Properties predicted by machine learning for known or invented materials (not simulated directly):

We ran ML-r2SCAN meta-GGA on a neutral Te-site vacancy (V<sub>Te</sub>) in Li<sub>2</sub>ThTe<sub>3</sub> (space group C2/m) (Te-rich limit) and found that its formation enthalpy is 3.69 eV.